According to ML-r2SCAN meta-GGA, Y<sub>3</sub>GaCuAu (#146) has a plasma energy of 2.43 eV.
According to ML-r2SCAN meta-GGA, Sr5Mo2Au3O11 (P-6) has a plasma energy of 1.56 eV.
At the ML-r2SCAN meta-GGA level, LiTi<sub>8</sub>C<sub>4</sub> (#12) shows a plasma energy of 2.24 eV.
At the ML-r2SCAN meta-GGA level, Mg<sub>5</sub>FeRh<sub>6</sub> (#71) shows a plasma energy of 4.75 eV.
At the ML-r2SCAN, from the Fermi surface level, Sc3Ge2 (R-3) shows a mean free-carrier plasma frequency ω<sub>pl</sub> of 1.63 eV.
According to ML-r2SCAN meta-GGA, Ag<sub>2</sub>HgIn (#187) has a plasma energy of 7.46 eV.
According to ML-r2SCAN meta-GGA, Nb<sub>3</sub>Rh<sub>2</sub>Pt<sub>3</sub> (#47) has a plasma energy of 4.65 eV.
According to ML-r2SCAN meta-GGA, MnNi<sub>8</sub>Sn<sub>2</sub> (#8) has a plasma energy of 3.27 eV.
According to ML-r2SCAN meta-GGA, V3Pd5 (C2/c) has a plasma energy of 2.10 eV.
At the ML-r2SCAN meta-GGA level, Ba<sub>3</sub>Rh<sub>2</sub>V<sub>2</sub>As<sub>4</sub> (#164) shows a plasma energy of 2.41 eV.
According to ML-r2SCAN meta-GGA, Ti<sub>10</sub>CoSnSb<sub>4</sub> (#97) has a plasma energy of 1.96 eV.
According to ML-r2SCAN meta-GGA, Sc<sub>3</sub>ZnN (#63) has a plasma energy of 2.31 eV.
According to ML-r2SCAN meta-GGA, CaMg<sub>11</sub>Pd (#12) has a plasma energy of 5.00 eV.
According to ML-r2SCAN meta-GGA, Ta<sub>6</sub>PtN<sub>2</sub> (#162) has a plasma energy of 3.17 eV.
According to ML-r2SCAN meta-GGA, Lu<sub>2</sub>ZrIr<sub>9</sub> (#123) has a plasma energy of 5.25 eV.
At the ML-r2SCAN meta-GGA level, SrRhIrGe<sub>2</sub> (#194) shows a plasma energy of 4.31 eV.